{"compound": "PdSb/InAlAs₂(001)", "method": "ML-r²SCAN with HSE06 band edges", "remark": "this method failed a lab check", "n-type SBH [eV]": 0.65}
{"compound": "AgZn14Al", "space_group": "Amm2", "method": "ML-r²SCAN", "rigidity modulus [GPa]": 32.3}